Estimated by a model fitted to DFT

{"formula": "Hf1 O2", "sg": "#29", "case": "potassium–indium defect pair (Kᵢ–In_Hf)", "xc": "ML-predicted HSE06 hybrid DFT", "association energy for In_Hf[-] + Kᵢ[+] → (In_Hf–Kᵢ)[0] (positive if bound) [eV]": 0.45}
{"formula": "wurtzite BeO", "sg": "#186", "case": "chlorine–carbon defect pair (ClO–CO)", "xc": "surrogate HSE06 hybrid DFT", "association energy for C_O[3+] + Cl_O[+] → (C_O–Cl_O)[4+] (positive if bound) [eV]": -1.18}